Estimates for ideal, clean interfaces

Compound & Method & Remark & Work of separation (WoS) [J/m2] \\
\hline
I4/mmm TiAl3(101) on R-3c Ga2O3(01-12) & surrogate r²SCAN+rVV10 & this method failed a lab check: work of separation & 2.77 \\
I4/mmm La2BiO2(103) on Im-3m Fe(110) & surrogate r²SCAN+rVV10 & - & 1.81 \\
CoGa$_3$(100)/MgPd(100) stack & surrogate r²SCAN+rVV10 & - & 3.41 \\
hexagonal Co(0001)/KLaTe$_2$(0001) stack & surrogate r²SCAN+rVV10 & this method failed a lab check: work of separation & 0.36 \\
NaCl(110)/InTaO$_4$(010) stack & surrogate r²SCAN+rVV10 & - & 0.5 \\
P63/mmc Ti2GaN(0001) on P63/mmc Ti2InN(0001) & surrogate r²SCAN+rVV10 & - & 5.1 \\
PrPt$_2$(110)/CuGaSe$_2$(110) stack & surrogate r²SCAN+rVV10 & this method failed a lab check: work of separation & 1.82 \\
K$_2$O(110)/SiC$_2$N$_4$(110) stack & surrogate r²SCAN+rVV10 & - & 0.87 \\